Crystal & Symmetry & Functional & Result \\
\hline
S$_{2}$TlY & C2/c & ML-r²SCAN & electronic permittivity by r2SCAN 6.69 \\
Lu$_{2}$S$_{4}$Zn & Fd-3m & ML-r²SCAN & electronic permittivity by r2SCAN 5.91 \\
CeNaS$_{4}$Si & P2$_{1}$/m & ML-r²SCAN & electronic permittivity by r2SCAN 4.80 \\
CaCoFO$_{4}$Si & C2/c & ML-r²SCAN & electronic permittivity 4.39 \\
BeCd2Si3As6 & Fdd2 & ML-r²SCAN & electronic permittivity by r2SCAN 11.0 \\
ordered Na$_{0.25}$Li$_{0.75}$NH$_{2}$ & I-4 & ML-HSE & electronic permittivity 2.43 \\
Nd$_{6}$O$_{12}$Se & R-3 & ML-r²SCAN & electronic permittivity 4.23 \\
BeN$_{2}$Sn & Pna2$_{1}$ & ML-HSE & electronic permittivity 5.68 \\
K2UTeO7 & Ama2 & ML-r²SCAN & electronic permittivity 3.53 \\
Sm2GeO5 & C2/c & ML-PBE0 & electronic permittivity 3.28 \\
F$_{8}$MoRa$_{2}$ & C2/m & ML-HSE & electronic permittivity 2.33 \\
BrCl$_{2}$Cs$_{3}$ & P-3m1 & ML-r2SCAN and r2SCAN+rVV10 & electronic permittivity 2.45 \\
Ca2Mg3Zn2CdTe2Se6 & P1 & ML-r²SCAN & electronic permittivity 5.12 \\
O$_{5}$S$_{2}$ & P2$_{1}$/c & ML-r2SCAN and r2SCAN+rVV10 & electronic permittivity 2.59 \\
Br$_{6}$CaMgSr & P-31c & ML-HSE & electronic permittivity 3.05 \\
O$_{4}$PbTi & P-1 & ML-HSE & electronic permittivity 5.65 \\